Estimated by a model fitted to DFT

formula & symmetry & case & functional & remark & result \\
\hline
Si & - & pair made of a substitutional As impurity and a substitutional vanadium impurity & surrogate hybrid DFT (HSE06) & shallow levels aren't counted & (+1/+2) double donor level above the valence band 0 eV \\
monoclinic ZrO2 & P21/c & nearest-neighbour configuration of the C_i defect and a single Zr vacancy & estimated HSE06 & shallow levels aren't counted & energy of the -3/-4 transition above the valence band top 4.51 eV \\
monoclinic HfO2 & - & complex of a Li atom occupying a Hf site and a Cr_i interstitial & ML-HSE06 & shallow levels aren't counted & E(-2/-3) − E_VBM 4.77 eV \\
α-Al2O3 & R-3c & Ge_Al-K_i complex & surrogate HSE06 & shallow levels aren't counted & ε(+2/0) − E_V 5 eV \\